Machine-learning estimates, not calculations

crystal; method; remark; work of separation [J/m²]
Ar(110) on ScTaO4(110); ML-estimated r2SCAN+rVV10; -; 0.19
C2/m Ni3Sn4(20-1) on P6/mmm YSi2(11-20); ML-estimated r2SCAN+rVV10; -; 2
MnAl(001) on TaN(11-20) [P-62m]; ML-estimated r2SCAN+rVV10; -; 3.51
V6Si5(010) on CaMgC2O6(10-14); ML-estimated r2SCAN+rVV10; this method failed a lab check: work of separation; 1.13
Pm-3m Ti3AlN(110) on P63/mmc Hf2S(0001); ML-estimated r2SCAN+rVV10; -; 4.03
Ca(111) on CuS(0001); ML-estimated r2SCAN+rVV10; -; 4.5
Dy(10-10) on Zr2InN(10-10); ML-estimated r2SCAN+rVV10; -; 1.97
Sc(0001) on MoSi2(101) (molybdenum disilicide structure); ML-estimated r2SCAN+rVV10; this method has passed no lab check, and failed one on pairs that react; 3.99
Ag2O3(010) on BaO2(001); ML-estimated r2SCAN+rVV10; -; 1.25
LaMg3(110) on Cu6Sn5(001); ML-estimated r2SCAN+rVV10; -; 2.11
Pnnm RuAs2(101) on P4mm BaTiO3(100); ML-estimated r2SCAN+rVV10; -; 1.15
P63/mmc PdTe(10-11) on Pm-3m HoMg(110); ML-estimated r2SCAN+rVV10; -; 2.62
CuZn(110) on ReB2(10−10) (rhenium diboride structure); ML-estimated r2SCAN+rVV10; this method has passed no lab check, and failed one on pairs that react; 3.82
Gd2BiO2(001) on Cr(110); ML-estimated r2SCAN+rVV10; -; 2.7
ScB12(110) on VTc(110); ML-estimated r2SCAN+rVV10; -; 5.46
TaAs(103) on Ca4Bi2O(001); ML-estimated r2SCAN+rVV10; this method failed a lab check: work of separation; 0.77
LaTe(100) on Co2MnGa(100); ML-estimated r2SCAN+rVV10; -; 2.09
CoSn(20-21) on BiInO3(010); ML-estimated r2SCAN+rVV10; this method failed a lab check: work of separation; 1.27
P42/n Nb3Si(100) on P42/mnm MoO2(100); ML-estimated r2SCAN+rVV10; -; 3.01
ZrH2(101) on SiSe2(010); ML-estimated r2SCAN+rVV10; this method failed a lab check: work of separation; 0.57
PdCoO2(01-12) on CaMg2Bi2(0001); ML-estimated r2SCAN+rVV10; this method failed a lab check: work of separation; 1.4
ErAs(100) on Tc(0001); ML-estimated r2SCAN+rVV10; -; 2.54
Yb(110) on ScGe(111); ML-estimated r2SCAN+rVV10; -; 1.52
Re(0001) coating on B-type pentoxide-structured Nb2O5(110); ML-estimated r2SCAN+rVV10; this method failed a lab check: a work of adhesion's change between two substrates; 1.71